At the ML-r2SCAN+rVV10 shifted to the HSE06 gap level, Rb₂SrI₂Br₂ [No. 2] shows an index of refraction at 589 nm of 1.75.
At the ML-r2SCAN+U level, Rb₃CeU₂O₉ [No. 2] shows an index of refraction at 589 nm of 2.10.
At the ML-r2SCAN+rVV10 shifted to the HSE06 gap level, CsAuTeSe2 [C2/m] shows an index of refraction at 589 nm of 3.51.
According to ML-r2SCAN+U shifted to the HSE06 gap, KRb₂Ca₂Cr₆PbF₂₇ [No. 160] has an index of refraction at 589 nm of 1.53.
According to ML-r2SCAN+U shifted to the HSE06 gap, MgGaF₅ [No. 19] has an index of refraction at 589 nm of 1.43.
At the ML-r2SCAN shifted to the HSE06 gap level, calcium bismuth tantalate [No. 41] shows an index of refraction at 589 nm of 2.24.
According to ML-r2SCAN+rVV10 shifted to the HSE06 gap, F12H10Co2N4O8 [P21/c] has an index of refraction at 589 nm of 1.61.
At the ML-r2SCAN+U shifted to the HSE06 gap level, K6Fe2(CO3)4(SO4) [Fddd] shows an index of refraction at 589 nm of 1.62.
According to ML-r2SCAN shifted to the HSE06 gap, Rb2KCrH6 [Fm-3m] has an index of refraction at 589 nm of 1.72.
According to ML-r2SCAN+rVV10 shifted to the HSE06 gap, NiAl₃Se₄ [No. 186] has an index of refraction at 589 nm of 2.75.
At the ML-r2SCAN+rVV10 shifted to the HSE06 gap level, LiSnH₃SeO₄ [No. 14] shows an index of refraction at 589 nm of 1.82.
At the ML-r2SCAN+rVV10 shifted to the HSE06 gap level, SrLu₂HfS₆ [No. 12] shows an index of refraction at 589 nm of 2.48.
At the ML-r2SCAN shifted to the HSE06 gap level, Dy₂Be₂PbO₇ [No. 113] shows an index of refraction at 589 nm of 2.07.
According to ML-r2SCAN+U+rVV10 shifted to the HSE06 gap, InMo₂S₂F₇ [No. 2] has an index of refraction at 589 nm of 2.20.
At the ML-r2SCAN+rVV10 shifted to the HSE06 gap level, ZnAl2Te2Se2 [P1] shows an index of refraction at 589 nm of 2.77.
At the ML-r2SCAN+rVV10 shifted to the HSE06 gap level, Rb₂ZnI₂Cl₂ [No. 139] shows an index of refraction at 589 nm of 1.88.
According to ML-r2SCAN+rVV10 shifted to the HSE06 gap, Lu(OH)₂F [No. 11] has an index of refraction at 589 nm of 1.71.
According to ML-r2SCAN+rVV10 shifted to the HSE06 gap, SrLaAgSe3 [Pnma] has an index of refraction at 589 nm of 2.79.
According to ML-r2SCAN+rVV10 shifted to the HSE06 gap, K₆Po₂O [No. 164] has an index of refraction at 589 nm of 2.28.
According to ML-r2SCAN shifted to the HSE06 gap, NaLiNpTaO₆ [No. 225] has an index of refraction at 589 nm of 2.09.
According to ML-r2SCAN shifted to the HSE06 gap, Be₃ZnGe₃Se₄S₆ [No. 215] has an index of refraction at 589 nm of 2.60.
According to ML-r2SCAN shifted to the HSE06 gap, Li7NpO6 [R3] has an index of refraction at 589 nm of 1.82.
According to ML-r2SCAN+rVV10 shifted to the HSE06 gap, Pb₂CdO₂IBr [No. 8] has an index of refraction at 589 nm of 2.42.
At the ML-r2SCAN shifted to the HSE06 gap level, Sn2ZnF8 [C2/m] shows an index of refraction at 589 nm of 1.68.
At the ML-r2SCAN+rVV10 shifted to the HSE06 gap level, CaHfBr₆ [No. 162] shows an index of refraction at 589 nm of 1.98.
At the ML-r2SCAN+U shifted to the HSE06 gap level, SPuO₄ [No. 14] shows an index of refraction at 589 nm of 2.05.
At the ML-r2SCAN shifted to the HSE06 gap level, Sr4PdPbO6 [C2] shows an index of refraction at 589 nm of 2.31.
According to ML-r2SCAN shifted to the HSE06 gap, Na₂ZnAlF₇ [No. 74] has an index of refraction at 589 nm of 1.38.
At the ML-r2SCAN shifted to the HSE06 gap level, MoS₇F₄₈ [No. 229] shows an index of refraction at 589 nm of 1.43.
At the ML-r2SCAN shifted to the HSE06 gap level, As3O4F [C2/m] shows an index of refraction at 589 nm of 1.92.
At the ML model of an independent-particle absorption spectrum (r2SCAN, shifted to HSE06's gap) level, BaSr₂In₂Ge₃O₁₂ [No. 1] shows an index of refraction at 589 nm of 1.87.
According to ML-r2SCAN shifted to the HSE06 gap, MnZn₂CoO₆ [No. 15] has an index of refraction at 589 nm of 2.71.